Surrogate-model predictions

1. Ni₃B (010)/Mo₂N (100) junction: estimated r²SCAN+rVV10 ideal work of separation (W_sep) 4.11 J/m²
2. Rh (111)/RuGa₂ (001) junction: estimated r²SCAN+rVV10 (remark: this method failed a lab check: work of separation) ideal work of separation (W_sep) 4.71 J/m²
3. Pnnm NiSb2(110) on Fm-3m Al(100): estimated r²SCAN+rVV10 ideal work of separation (W_sep) 2.15 J/m²
4. TaB₂ (101̄2)/IrO₂ (110) junction: estimated r²SCAN+rVV10 ideal work of separation (W_sep) 4.34 J/m²